Surrogate-model predictions for materials that may not exist (not calculations)

We ran ML-r2SCAN on VBeSi (P6$_{3}$/mmc) (remark: without LO-TO splitting) and found that its maximum zone-center phonon frequency (no LO-TO splitting) is 667 1/cm. We ran ML-r2SCAN on ScIn(AsO4)2 (I-4m2) (remark: without LO-TO splitting) and found that its maximum zone-center phonon frequency (no LO-TO splitting) is 914 1/cm. When BaMo$_{2}$O$_{6}$ (Pnma) is calculated with ML-PBEsol+U (remark: without LO-TO splitting), the maximum zone-center phonon frequency (no LO-TO splitting) is 831 1/cm. We ran ML-r2SCAN+U on Na$_{2}$NiTiO$_{4}$ (Pbcm) (remark: without LO-TO splitting) and found that its maximum zone-center phonon frequency (no LO-TO splitting) is 698 1/cm. We ran ML-r2SCAN+U on GaInO$_{3}$ (P2$_{1}$/c) (remark: without LO-TO splitting) and found that its maximum zone-center phonon frequency (no LO-TO splitting) is 726 1/cm. When K3GdV2O8 (I41/acd) is calculated with ML-r2SCAN (remark: without LO-TO splitting), the maximum zone-center phonon frequency (no LO-TO splitting) is 933 1/cm. When Y$_{2}$V$_{10}$Si$_{2}$O$_{27}$ (Fd$\bar{3}$m) is calculated with ML-r2SCAN+U (remark: without LO-TO splitting), the maximum zone-center phonon frequency (no LO-TO splitting) is 939 1/cm. We ran ML-r2SCAN on Sr$_{2}$YPdO$_{6}$ (P2$_{1}$/c) (remark: without LO-TO splitting) and found that its maximum zone-center phonon frequency (no LO-TO splitting) is 684 1/cm. When Y2Hf2O5S2 (I4/mmm) is calculated with ML-r2SCAN (remark: without LO-TO splitting), the maximum zone-center phonon frequency (no LO-TO splitting) is 873 1/cm. When Y$_{4}$Bi$_{2}$Se$_{9}$ (Pnma) is calculated with ML-r2SCAN+rVV10 (remark: without LO-TO splitting), the maximum zone-center phonon frequency (no LO-TO splitting) is 231 1/cm. When YMo$_{3}$Se$_{8}$ (P$\bar{6}$m2) is calculated with ML-r2SCAN+rVV10 (remark: without LO-TO splitting), the maximum zone-center phonon frequency (no LO-TO splitting) is 337 1/cm. We ran ML-r2SCAN on Ba6GaN5 (P63/mcm) (remark: without LO-TO splitting) and found that its maximum zone-center phonon frequency (no LO-TO splitting) is 620 1/cm. When Mg3Ga4Se3S4 (Ibam) is calculated with ML-r2SCAN+rVV10 (remark: without LO-TO splitting), the maximum zone-center phonon frequency (no LO-TO splitting) is 390 1/cm. We ran ML-r2SCAN on gadolinium digermanate (Gd$_{2}$Ge$_{2}$O$_{7}$) (P4$_{1}$2$_{1}$2) (remark: without LO-TO splitting) and found that its maximum zone-center phonon frequency (no LO-TO splitting) is 868 1/cm. We ran ML-r2SCAN+U on Cr$_{2}$AuF$_{8}$ (P$\bar{1}$) (remark: without LO-TO splitting) and found that its maximum zone-center phonon frequency (no LO-TO splitting) is 608 1/cm. We ran ML-r2SCAN+rVV10 on BaCa$_{2}$Te$_{3}$ (P$\bar{3}$m1) (remark: without LO-TO splitting) and found that its maximum zone-center phonon frequency (no LO-TO splitting) is 211 1/cm. We ran ML-r2SCAN on BiAlO3 (R3c) (remark: without LO-TO splitting) and found that its maximum zone-center phonon frequency (no LO-TO splitting) is 739 1/cm. We ran ML-r2SCAN on thorium titanate (ThTi$_{2}$O$_{6}$) (C2/c) (remark: without LO-TO splitting) and found that its maximum zone-center phonon frequency (no LO-TO splitting) is 778 1/cm. When RbAuCl$_{3}$ (I4/mmm) is calculated with ML-r2SCAN+rVV10 (remark: without LO-TO splitting), the maximum zone-center phonon frequency (no LO-TO splitting) is 341 1/cm. We ran ML-r2SCANh on Hf$_{3}$Pt$_{2}$PbO$_{12}$ (P3$_{1}$) (remark: without LO-TO splitting) and found that its maximum zone-center phonon frequency (no LO-TO splitting) is 760 1/cm. When tin dibromide (SnBr$_{2}$) (P6$_{3}$/m) is calculated with ML-r2SCAN+rVV10 (remark: without LO-TO splitting), the maximum zone-center phonon frequency (no LO-TO splitting) is 171 1/cm. When BeAlSiO$_{4}$(OH) (P2$_{1}$/c) is calculated with ML-r2SCAN (remark: without LO-TO splitting), the maximum zone-center phonon frequency (no LO-TO splitting) is 3518 1/cm. We ran ML-r2SCAN+rVV10 on Cs$_{2}$Rb$_{2}$ZnBi$_{2}$ (R$\bar{3}$m) (remark: without LO-TO splitting) and found that its maximum zone-center phonon frequency (no LO-TO splitting) is 260 1/cm. When BaYGeF (C2) is calculated with ML-r2SCAN (remark: without LO-TO splitting), the maximum zone-center phonon frequency (no LO-TO splitting) is 278 1/cm.